Machine-learning estimates, not calculations

When tetragonal TiGa3 (101) on top of t-HfO2 (100) is calculated with estimated r2SCAN+rVV10 (remark: this method failed a lab check: work of separation), the ideal work of separation is 1.4 J m⁻².
When hexagonal MoP (10-11) on top of tetragonal Ga2Te5 (121) is calculated with estimated r2SCAN+rVV10 (remark: this method failed a lab check: work of separation), the ideal work of separation is 1.7 J m⁻².
We ran estimated r2SCAN+rVV10 on C2/m TaAs2(20-1) on P63/mmc Lu(0001) and found that its ideal work of separation is 3.5 J m⁻².
When F-43m InAs(111)A on P63/mmc BN(0001) is calculated with estimated r2SCAN+rVV10, the ideal work of separation is 0.4 J m⁻².